These calculated values have been blurred a little, so none is exact

A complex of the V_Ga defect and Cd at a site normally held by Ga at nearest-neighbour separation in zinc-blende GaP was studied in approximate HSE06 (remark: Cd_Ga–v_Ga(0) can rearrange into a lower defect; the host may rearrange around Cd_Ga–v_Ga(0); Cd_Ga–v_Ga can rearrange into a lower defect; v_Ga can rearrange into a lower defect), where its binding energy, neutral complex from neutral partners equals 1.78 eV.